Q: What does ML-r²SCAN give for Cd dissolved in Rh at 500 K?
A: The Gibbs energy of GB segregation is -0.61 eV.